Estimates, from a fitted model

# ML-estimated Debye temperature [K]; ML-estimated melting point T_m [K]; ML-estimated enthalpy of formation from the elements [eV per atom]; ML-estimated average volume per atom [Å³]
HoGe2Ni = 311 1500 -0.73 17.31
Al<sub>2</sub>Ni = 491 1500 -0.47 14.57
Ba<sub>3</sub>Zn<sub>4</sub>Ge<sub>13</sub> = 273 970 -0.30 22.7
Zr<sub>0.99</sub>Te<sub>0.01</sub>S<sub>2</sub> = 275 1700 -1.76 22.7
CaO2 = 556 1700 -2.26 12.15
CdPd2Ru = 278 1400 -0.13 15.37
Ta<sub>0.44</sub>Pr<sub>0.56</sub>Al<sub>3</sub> = 429 1700 -0.41 18.77
Ta<sub>0.72</sub>Zr<sub>0.28</sub> (Im-3m) = 200 2500 -0.04 19.48
MnN<sub>6</sub> = 294 540 0.50 13.87
Mg<sub>3</sub>Al<sub>2</sub>Sn<sub>3</sub>O<sub>12</sub> = 571 2100 -2.68 10.77
Tl<sub>2</sub>W<sub>0.97</sub>Mo<sub>0.03</sub>O<sub>4</sub> = 145 860 -1.64 19.24
GeB<sub>2</sub>W<sub>5</sub> = 404 2600 -0.20 12.70
Ba<sub>2</sub>AlLaO<sub>6</sub> = 375 2100 -3.24 15.14
Hf<sub>0.92</sub>Ta<sub>0.08</sub> = 197 2200 -0.04 22.1
CsCd<sub>2</sub>Se<sub>3</sub> = 150 1200 -0.91 31.9
LuNiH<sub>9</sub>C<sub>7</sub> = 351 660 -0.14 9.41
Sr<sub>3</sub>Mo<sub>2</sub>Si<sub>3</sub>N<sub>12</sub> (Ia-3d) = 438 1500 -0.86 14.41
GaFe<sub>3</sub>As<sub>8</sub> = 427 1200 -0.25 16.41
Pr<sub>0.98</sub>Bi<sub>0.405</sub>Sb<sub>0.405</sub>Te<sub>1.21</sub> = 200 1600 -1.31 30.9
ZrCoSb<sub>0.88</sub>Sn<sub>0.12</sub> = 389 1900 -0.74 18.55
NbMn<sub>2</sub>Ge = 427 1700 -0.35 14.09
SrZnTe<sub>2</sub> = 193 1300 -1.18 30.5
Nd<sub>11</sub>Pt<sub>4</sub>Sn<sub>9</sub> = 233 1800 -1.01 26.5
CaIrIn = 220 1400 -0.49 21.8
YRe<sub>2</sub>SiO = 319 2300 -1.25 15.39
CeMoGe3 = 264 1600 -0.57 19.07
Sr<sub>3</sub>Gd<sub>2</sub>Fe<sub>6</sub>B<sub>8</sub>O<sub>27</sub> = 496 1600 -2.64 10.93
CaPd<sub>2</sub>Zn<sub>2</sub> = 251 1200 -0.60 18.42
CaSnRh = 253 1400 -0.71 21.6
BaAl<sub>3</sub>Au (Cmcm) = 297 1400 -0.51 22.7
NdIr<sub>2</sub>B<sub>2</sub> = 274 2200 -0.70 14.79
B<sub>1.9</sub>RuS<sub>0.1</sub> = 685 2100 -0.31 9.19